Crystal	Theory	Remark	Young's modulus [GPa]
a-Si22.4Ca19.1O48N10.5	ML-r2SCAN+rVV10	a learned potential made the glass	87
a-Se-Ge-Si (16 at.% Ge and 9 at.% Si, balance Se)	ML-r2SCAN+rVV10	a learned potential made the glass	12.5
amorphous Si67Ca27Zr6 oxynitride with 50% N	ML-r2SCAN+rVV10	a learned potential made the glass	124
a-Ta-Al-O (cation ratio Ta:Al = 75:25)	ML-r2SCAN+rVV10	a learned potential made the glass	95
Fe-W-Zr metallic glass (13 at.% W and 7 at.% Zr, balance Fe)	ML-r2SCAN	a learned potential made the glass; the modulus is about 15% above a fully relaxed glass's	145
amorphous Zn41Si36W23 oxide	ML-r2SCAN+rVV10	a learned potential made the glass	55
amorphous Ge64Sb9Se27	ML-r2SCAN+rVV10	a learned potential made the glass	50.5
a-Si-S-Ge-Cr (36 at.% S, 7 at.% Ge and 4 at.% Cr, balance Si)	ML-r2SCAN+rVV10	a learned potential made the glass	54
amorphous Al79Ta21	ML-r2SCAN	a learned potential made the glass; the modulus is about 15% above a fully relaxed glass's	128
a-Al34.4Lu3.9Zn2.6Zr2.6O39N17.5	ML-r2SCAN+rVV10	a learned potential made the glass	164
a-Nb32O44.2N23.8	ML-r2SCAN+rVV10	a learned potential made the glass	114
a-Ge-Pb-O (cation ratio Ge:Pb = 67:33)	ML-r2SCAN+rVV10	a learned potential made the glass	41.5